Estimates for ideal, clean interfaces

Calculations on a spinel zinc rhodium oxide (111)/orthorhombic calcium sulfate (100) stack with surrogate r²SCAN+rVV10 yield an ideal work of separation of 0.78 J/m².